Approximate values: calculated results with some random noise added.

In this work, the conduction band lineup (MoO3 measured from ZrO2) for cubic ZrO2(110) with a MoO3(100) overlayer at the approximate r²SCAN+rVV10 with HSE06 band edges level is about -4.25 eV.
Within the approximate r²SCAN+rVV10 with HSE06 band edges approximation, the conduction band lineup (SrO measured from Gd3NbO7) for Gd3NbO7(010) with a SrO(100) overlayer (remark: 4f levels left out) takes the value about 0.9 eV.
Turning to Pnma InSbS3(001) on P212121 BaSiO3(001), the approximate r²SCAN+rVV10 with HSE06 band edges conduction band lineup (InSbS3 measured from BaSiO3) amounts to about -3.3 eV.
What does approximate r²SCAN+rVV10 with HSE06 band edges give for the conduction band lineup (Mg3NF3 measured from FeAs2) of Pm-3m Mg3NF3(100) on Pnnm FeAs2(101)? about 2.06 eV.
Using approximate r²SCAN+rVV10 with HSE06 band edges, we find that the conduction band lineup (BaNb2O6 measured from LaCuO2) for LaCuO2(01-12) with a BaNb2O6(001) overlayer is -0.51 eV.
Here the conduction band lineup (CaSnO3 measured from BiInO3) for BiInO3(100) with an ilmenite-type CaSnO3(10-14) overlayer is given by approximate r²SCAN+rVV10 with HSE06 band edges as -0.97 eV.
Going by approximate r²SCAN+rVV10 with HSE06 band edges, the conduction band lineup (LiC measured from NaErS2) for NaErS2(10-14) with a LiC(101) overlayer (remark: 4f levels left out) should be about 0.08 eV.
